# Estimates from a network trained on simulations for real and hypothetical materials (not first-principles results)

formula  space group  case  functional  remark  result
ordered CuAlTe0.5S1.5  No. 5  -  ML-r2SCAN  -  mean linear thermal expansion at 300 K 8.9 ppm/K
Ga3AlP4  I-42m  Mg on Ga's site  ML-HSE06  further charges may be stable  transition level above valence band (0/-1) 0.04 eV
amorphous germanium-tellurium-sulfur (30 at.% Ge, 9 at.% Te and 61 at.% S)  -  -  ML-r2SCAN+rVV10  a learned potential made the glass  Young's modulus 15.1 GPa
a-SiO2/(Ca,Ge)Ox/a-HfO2 (Ca:Ge = 75:25 in the interlayer)  -  -  ML-r2SCAN  a learned potential made the glass; this method failed a lab check; the HfO2 is largely crystalline  threshold shift -0.689 V